Estimates for ideal, clean interfaces

We ran ML-predicted r²SCAN+rVV10 on a Pd(111) coating on TaSi2(10−11) (remark: this method has passed no lab check, and failed one on pairs that react) and found that its W_sep is 4.27 J m-2.
We ran ML-predicted r²SCAN+rVV10 on the rhombohedral Bi2Te2Se(0001)/trigonal CaMg2As2(0001) interface and found that its W_sep is 0.51 J m-2.
We ran ML-predicted r²SCAN+rVV10 on Zr(0001) on YOF(0001) (rhombohedral oxyfluoride structure) (remark: this method failed a lab check: a work of adhesion's change between two substrates) and found that its W_sep is 0.84 J m-2.
We ran ML-predicted r²SCAN+rVV10 on the hexagonal Pd2Si(10-10)/CsCl-type SmRh(110) interface and found that its W_sep is 2.96 J m-2.
We ran ML-predicted r²SCAN+rVV10 on the β-Mn-type Mo3Al2C(110)/cubic Ag2O(110) interface (remark: this method failed a lab check: work of separation) and found that its W_sep is 3.97 J m-2.
We ran ML-predicted r²SCAN+rVV10 on the cubic TiIr3(110)/zinc-blende AlSb(110) interface (remark: this method failed a lab check: work of separation) and found that its W_sep is 3.12 J m-2.
We ran ML-predicted r²SCAN+rVV10 on the cubic Ca(100)/monoclinic Al2O3(100) interface (remark: this method failed a lab check: work of separation) and found that its W_sep is 0.51 J m-2.
We ran ML-predicted r²SCAN+rVV10 on the orthorhombic Sr3GeO(010)/triclinic HfZrO4(001) [baddeleyite (001)] interface and found that its W_sep is 1.64 J m-2.
We ran ML-predicted r²SCAN+rVV10 on the hexagonal WB2(0001)/hexagonal Mg(0001) interface and found that its W_sep is 3.41 J m-2.
We ran ML-predicted r²SCAN+rVV10 on a Be(0001) coating on Al2SiO5(001) (remark: this method failed a lab check: a work of adhesion's change between two substrates) and found that its W_sep is 0.88 J m-2.
We ran ML-predicted r²SCAN+rVV10 on the rosiaite-type PbSb2O6(10-12)/orthorhombic PdS2(001) interface and found that its W_sep is 0.42 J m-2.
When the orthorhombic AuSn4(001)/hexagonal MoSe2(0001) interface is calculated with ML-predicted r²SCAN+rVV10 (remark: this method failed a lab check: work of separation), the W_sep is 0.42 J m-2.